| Crystal | Symmetry | Theory | Remark | Result |
|---|---|---|---|---|
| PCN₄ | C2, no. 5 | ML-r²SCANh | without LO-TO splitting | ω_max(Γ) 2256 1/cm |
| Cs2KBiCl6 | P21/c | ML-r²SCAN+rVV10 | - | CBM effective mass 1.3 m0 |